Estimates, from a fitted model

For each compound: ML-estimated band gap E_g [electronvolts]; ML-estimated Debye temperature θ_D [K]; ML-estimated volume per atom [Å^3]; ML-estimated incompressibility [GPa]; ML-estimated energy of formation [eV per atom]
Zr0.92V0.08CoSb is 0.84 387 18.44 130 -0.74
CeTaSeO7 is 3.26 340 14.54 79 -2.5
Cr2S4O11 is 2.84 361 13.92 28 -1.6
Co4SiC4 is 0.56 589 9.19 220 0.03
Tl2As2PbS7 is 1.77 166 25.5 23 -0.26
NaSr2Cu3S5 is 0.80 282 19.87 54 -1.2
Nb2Hg2S2O13 is 3.45 288 13.78 57 -1.8
Ca3AlP3 is 1.81 404 23.2 57 -1.2
LiAl(IO3)4 is 4.40 274 14.13 33 -0.9
MnBa(SiN2)2 is 3.00 524 12.92 140 -1.3
Ama2 EuNi2GeSe4 is 1.29 221 21.7 52 -0.8
Pnma CsPb0.33Sn0.67I3 is 1.30 115 45.9 14 -1.0
K10Zn4Si4S17 is 3.86 241 25.3 25 -1.3
Al5CsS7 is 3.69 290 24.1 29 -1.4
CrH9Br3Ni2.25N0.75 is 1.92 247 12.49 22 -0.37
RbCa0.99Tm0.01Br1.5I1.5 is 5.35 137 38.8 15 -2.1
Y0.99Eu0.01PO4 is 8.57 557 11.95 150 -3.4
Tb4(GeO4)3 is 5.11 401 13.74 130 -3.1
GaAs0.8Bi0.2 is 0.50 289 24.2 71 -0.31
Zn0.9Be0.1Te is 2.48 231 27.4 53 -0.59
Ce(AlS2)3 is 2.39 335 21.4 52 -1.7
CaGe0.95Ba0.05O3 is 4.65 615 11.37 170 -2.7
Sr3Sn4As2O16 is 4.10 389 13.85 100 -2.3
KAg1.4Cu0.6PS4 is 2.94 246 22.1 48 -0.62